# Output of a DFT surrogate for known or invented materials

(101̄3) BaLa₁₃P₃S₁₁ surface (#156)
functional: ML-r²SCAN
work function Φ: 2.34 eV